These calculated values have been blurred a little, so none is exact

Formula; Space group; System; Theory; Remark; Result
baddeleyite (O₂Zr); -; gallium-on-zirconium substitution neighboring a magnesium-on-zirconium substitution (Ga(Zr)–Mg(Zr)); approximate HSE; "the host may rearrange around Ga_Zr–Mg_Zr(0); the host may rearrange around Ga_Zr–Mg_Zr(-1)"; charge-state transition level (0/-1) referenced to the VBM 1.03 eV
wurtzite GaN; P63mc; Al on Ga's site next to P on N's site; approximate HSE; -; charge-state transition level (+1/0) referenced to the VBM 0.17 eV
monoclinic HfO₂; -; lanthanum-on-hafnium substitution neighboring a tantalum-on-hafnium substitution (La(Hf)–Ta(Hf)); approximate HSE; -; charge-state transition level (0/-1) referenced to the VBM 4.63 eV
cubic Sc2O3; Ia-3; N on O's site next to Si on Sc's site; approximate HSE; -; charge-state transition level (+3/+2) referenced to the VBM 2.32 eV
4H-CSi; -; silicon on the carbon site neighboring a vanadium-on-silicon substitution; approximate HSE; -; charge-state transition level (+3/+2) referenced to the VBM -0.23 eV
wurtzite AlN; P6₃mc, no. 186; gallium-on-aluminum substitution neighboring a titanium-on-aluminum substitution (Ga(Al)–Ti(Al)); approximate HSE; -; charge-state transition level (+1/0) referenced to the VBM 4.11 eV
zinc-blende SiGe; F-43m; P on Si's site next to a vacancy of Si, an ordered alloy; approximate HSE; "P_Si–v_Si(-1) can rearrange into a lower defect; P_Si–v_Si can rearrange into a lower defect"; charge-state transition level (0/-1) referenced to the VBM 0.76 eV
α-Al2O3; R-3c; Mg on Al's site next to a vacancy of Al; approximate HSE; Mg_Al–v_Al can rearrange into a lower defect; charge-state transition level (-2/-3) referenced to the VBM 2.19 eV
sinoite (N₂OSi₂); -; phosphorus-on-silicon substitution neighboring a phosphorus-on-silicon substitution (P(Si)–P(Si)); approximate HSE; -; charge-state transition level (0/-2) referenced to the VBM 5.13 eV